* monoclinic CsNaMnCl4 [P21/m]: ML-r²SCAN+U+rVV10 hole mass 3.4 m_e
* RuAl (110) bonded to anti-CdI2-structured Ta2C (01−11): ML-r²SCAN+rVV10 (remark: this method failed a lab check) work of separation 4.21 J/m²
* monoclinic YbScAl2F12 [P21/m]: ML-HSE06 predicted band gap 6.40 eV
* Au [Fm-3m], dilute Sr solute: ML-r²SCAN heat of solution from its element -1.39 eV
* triclinic C16H8Cl2N2O2S2 [P-1]: ML-r²SCAN+rVV10 hole mass 5.7 m_e
* orthorhombic RbBeCrS3 [Imma]: ML-r²SCAN electron effective mass 1.16 m_e
* Sb2Te2Se (0001) [R-3m]/Ga2O3 (0001) [R-3c] interface: ML-r²SCAN+rVV10 with HSE06 band edges valence offset (film less substrate) 2.27 eV
* a-Hf–O–N (34.9 at.% Hf, 56 at.% O and 9.1 at.% N): ML-r²SCAN with HSE06's shift (remark: a learned potential made the glass; this method failed a lab check) predicted Tauc gap 4.17 eV